Q: What does ML-r2SCAN on a learned potential's paths give for O migration by the vacancy mechanism in OsSbO4 (P21/m) (charge: -2, path: the easiest)?
A: The migration barrier is 1.12 eV.

Task: estimate the ML-r2SCAN+rVV10 result for amorphous Ge77Nb18Zr5 oxide (remark: a learned potential made the glass).
Answer: formation energy -2.02 eV/atom

Q: What does ML-r²SCAN give for a Pd3Be gate on amorphous Al2O3 (remark: a learned potential made the glass; this method failed a lab check)?
A: The effective work function is 4.83 eV.

Q: What does ML-r2SCAN+rVV10 give for V(110)/Sr-terminated SrHfO3(101) (orthorhombic perovskite type) (remark: this method failed a lab check)?
A: The work of separation is 1.48 J/m².

Q: What does ML-r2SCAN with HSE06's shift give for amorphous silicon boron zirconium oxide (Si0.68B0.2Zr0.12O1.9) (remark: a learned potential made the glass; this method failed a lab check)?
A: The predicted Tauc gap is 6.21 eV.

Q: What does ML-r²SCAN give for BaLi2SiSe4 (No. 121)?
A: The mean lattice thermal conductivity with one isotope of each element at 300 K by the Boltzmann equation in r2SCAN is 2.73 W/(m K).

Task: estimate the ML-r2SCAN+U result for V2BiCaO6 (No. 146).
Answer: formation energy -2.41 eV/atom

Q: What does ML-r2SCAN+rVV10 give for amorphous Si-Ta-Se (38 at.% Ta and 17 at.% Se, balance Si) (remark: a learned potential made the glass)?
A: The Young's modulus is 125 GPa.

Q: What does ML-r²SCAN give for an Ag3Cr gate on amorphous Al2O3 (remark: a learned potential made the glass; this method failed a lab check)?
A: The effective work function is 4.11 eV.

Task: estimate the ML-r²SCAN result for CsRb(SeH)2 (I4/m).
Answer: electronic permittivity by r2SCAN 3.18

Task: estimate the ML-HSE06 result for ZrCa2F8 (No. 121).
Answer: predicted band gap 8.69 eV

Task: estimate the ML-DD-RSH-CAM result for lithium replacing strontium in SnHf3Sr4O12 (No. 2) (remark: further charges may be stable).
Answer: transition level above valence band (0/-1) 1.85 eV

Q: What does ML-r2SCAN+rVV10 with HSE06 band edges give for tetragonal MoB(001) on cubic Mg2Sn(111) (remark: this method failed a lab check)?
A: The electron barrier is -0.06 eV.

Q: What does ML-r2SCAN+rVV10 with HSE06 band edges give for a ZrN(100) contact to 1L arsenene (remark: this method failed a lab check)?
A: The electron barrier is 0.31 eV.

Q: What does ML-r2SCAN with HSE06 band edges give for a radium interstitial in HfRa3F10 (No. 63) (under the most favorable growth conditions for the defect) (remark: further charges may be stable)?
A: The formation energy with Fermi level in mid gap is 0.44 eV.

Task: estimate the ML-r²SCAN result for the (10-10) surface of CaO (P63/mmc).
Answer: ionization potential 3.84 eV